crystal  symmetry  system  functional  remark  result
MgZrZn18Ag4  P312  -  ML-r²SCAN  -  bulk modulus B 94 GPa
YAl3Zn4Ru8  P6_3/mmc  -  ML-r²SCAN  -  plasma frequency ω_p 3.4 eV
MgPdPt2O6  Cmmm  N replacing O (NO)  ML-HSE06  further charges may be stable  (0/−1) acceptor level above the valence band 1.0 eV
InSe(0001) (P-6m2) on cubic Lu2O3(110)  -  -  ML-r2SCAN+rVV10 with HSE06 band edges  -  E_v(InSe) - E_v(Lu2O3) 0.5 eV
Na4Bi2S5  Cm  -  ML-r2SCAN+rVV10  -  formation energy -1.0 eV per atom
CaFe2Si4O12  C2  -  ML-r2SCAN+U  -  estimated band gap E_g 2.9 eV
CoTe3P3  P2_1  temperature: 300 K  ML-r²SCAN  -  isotope-pure lattice thermal conductivity (LTC) 6 W/m-K
lacunar spinel GaTa4Se8(111)  -  -  ML-r²SCAN  -  surface formation energy 0.5 J m⁻²
Ca(111) on LaAlO3(10−14) (rhombohedral perovskite structure)  -  -  ML-r2SCAN+rVV10  this method failed a lab check  work of interfacial separation per unit area 1.3 J m⁻²
Ca3Ga2ZrO8  P-3m1  (01-12) surface, from the bulk band edges  ML-r²SCAN  -  ionization potential 5.7 eV
I41/amd YSi2(001) on Pm-3m CsPbCl3(100)  -  -  ML-r2SCAN+rVV10 with HSE06 band edges  this method failed a lab check  electron Schottky barrier 0.8 eV
Ag2GeSeS2  Imm2  -  ML-r2SCAN+rVV10  -  estimated band gap E_g 0.3 eV
melt-quenched amorphous Ba0.59Zr0.29Mg0.12O1.29  -  -  ML-r2SCAN+rVV10  a learned potential made the glass  formation energy -3.2 eV per atom
Y4AgInS8  R3m  -  ML-r2SCAN+rVV10  without LO-TO splitting  top zone-centre optical mode 349 cm⁻¹
Ba5Zr3Sn2Te10Se5  P2_12_12_1  -  ML-GW (G0W0@r2SCAN)  -  estimated band gap E_g 1.3 eV
Be2CoF6  P21/c  at 300 K  ML-r2SCAN+U  -  isotope-pure lattice thermal conductivity (LTC) 3.1 W/m-K
A15 W  -  isolated S solute atom  ML-r²SCAN  -  solution energy E_sol (elemental solute reference) 2.3 eV
LaNb2Fe9  R-3m  -  ML-r²SCAN  -  plasma frequency ω_p 2.6 eV
AgPdCrF6  Pm-3n  temperature: 300 K  ML-r2SCAN+U  -  isotope-pure lattice thermal conductivity (LTC) 1.8 W/m-K
Li2W2O7  Cmc21  -  ML-r²SCAN  -  ε_s 36
Sb(01-12)/single-layer MoSSe (S side down) contact  -  -  ML-r2SCAN+rVV10  -  unrelaxed W_sep 0.4 J m⁻²
zinc blende CaS(110)  -  -  ML-r2SCAN+rVV10  -  ionization potential 5.3 eV
melt-quenched amorphous Ga0.37Ge0.37In0.26O1.685  -  -  ML-r2SCAN+rVV10  a learned potential made the glass  mass per unit volume 5.3 g cm⁻³
interface of LaxY1−xLuO3 (x = 0.5) with BaTiO3 on GdScO3(001)  -  -  an ML model of a dielectric-dependent hybrid + SOC  this method failed a lab check  E_c(BaTiO3) - E_c(La0.5Y0.5LuO3) -3.5 eV